Learned estimates of DFT results.

We ran ML-r2SCAN+rVV10 with HSE06 band edges on Mn on Sc's site in CuScTeS in P21 (in the growth that favours it most) (remark: further charges may be stable) and found that its formation energy with Fermi level at valence band top (charge +1) is 1.01 eV. When substitutional yttrium on the hafnium site (Y$_\text{Hf}$) in HfBaN$_2$ in P4/nmm (at the defect's most favorable μ limit) is calculated with ML-r2SCAN with HSE06 band edges (remark: further charges may be stable), the formation energy with Fermi level at valence band top (charge +1) is 1.76 eV. When V_F in Al3RbK2F12 in R-3m, #166 (in the growth that favours it most) is calculated with ML-r2SCAN with HSE06 band edges (remark: further charges may be stable), the formation energy with Fermi level at valence band top (charge +1) is -5.52 eV. We ran ML-r2SCAN with HSE06 band edges on a tungsten vacancy defect (Vac$_\text{W}$) in WTi$_2$O$_7$ in P2$_1$ (at the defect's most favorable μ limit) (remark: further charges may be stable) and found that its formation energy with Fermi level at valence band top (charge +1) is 6.12 eV. When a zirconium vacancy defect (Va$_\text{Zr}$) in cubic V$_2$ZrO$_7$ in Pa$\bar{3}$ (at the defect's most favorable μ limit) is calculated with ML-r2SCAN with HSE06 band edges (remark: further charges may be stable), the formation energy with Fermi level at valence band top (charge +1) is 5.25 eV. When interstitial H in HgCd2Se3 in Cc (in the growth that favours it most) is calculated with ML-r2SCAN+rVV10 with HSE06 band edges (remark: further charges may be stable), the formation energy with Fermi level at valence band top (charge +1) is 0.65 eV. We ran ML-r2SCAN with HSE06 band edges on N_Si in HfBaSi3O9 in P-6c2, #188 (in the growth that favours it most) (remark: further charges may be stable) and found that its formation energy with Fermi level at valence band top (charge +1) is 3.83 eV. We ran ML-r2SCAN with HSE06 band edges on P_Si in SnBaSi3O9 in P-6c2, #188 (in the growth that favours it most) (remark: further charges may be stable) and found that its formation energy with Fermi level at valence band top (charge +1) is -2.79 eV.